Estimated by a model fitted to DFT

[estimated r2SCAN+rVV10] orthorhombic antiperovskite Sr3SiO(010) covered by cubic HoTl(100) (remark: this method failed a lab check: work of separation): work of separation = 1.75 J/m²
[estimated r2SCAN+rVV10] orthorhombic VB(111) covered by fcc Cu(111): work of separation = 3.58 J/m²
[estimated r2SCAN+rVV10] rhombohedral MgPdF6(0001) covered by cubic InP(111)B: work of separation = 1.26 J/m²
[estimated r2SCAN+rVV10] C15 NdPt2(100) covered by cubic CoAl(110): work of separation = 3.23 J/m²
[estimated r2SCAN+rVV10] cubic ScPtSb(100) covered by orthorhombic BaPd(010) (remark: this method failed a lab check: work of separation): work of separation = 1.46 J/m²
[estimated r2SCAN+rVV10] Pna21 CdP2(100) on R-3 BaSnF6(10-10): work of separation = 0.32 J/m²
[estimated r2SCAN+rVV10] rhombohedral LiRhO2(10-14) covered by tetragonal TiAl3(001) (remark: this method failed a lab check: work of separation): work of separation = 3.2 J/m²
[estimated r2SCAN+rVV10] tetragonal CoPt(001) covered by cubic TiC(100): work of separation = 3.58 J/m²